ML-r2SCAN gives CsLuCr2O8 (Pbcn) an electron band mass of 3.6 m_e.
ML-r2SCAN predicts that a BePd/Al2O3 gate stack (remark: a learned potential made the glass) has a work of adhesion Wad for rigid separation of 1.83 J/m².
ML-HSE06 gives Na6GeI8 (Fm-3m) a predicted E_gap of 3.62 eV.
ML-r2SCAN gives the (100) surface of Ba2Ti3O6(TeO3)2 (P213) an ionization potential (IP) of 5.85 eV.
ML-r2SCAN predicts that NbRe2N2 (P6_3/mmc) has an electron-phonon resistivity at 300 K of 21.2 micro-ohm cm.
ML-r2SCAN+rVV10 predicts that amorphous Ta2O5/Nb2O5-doped HfO2 (13.8 mol% Ta2O5 and 6 mol% Nb2O5) (remark: a learned potential made the glass) has a modulus of elasticity in tension of 129 GPa.
ML-r2SCAN+rVV10 gives tetragonal Ta2Ni(211)/tetragonal ZrO2(100), lattice match 4 (remark: this method failed a lab check) a work of separation W_sep of 2.49 J/m².
ML-HSE06 gives PdInAs (I4/mmm) a predicted E_gap of 0.00 eV.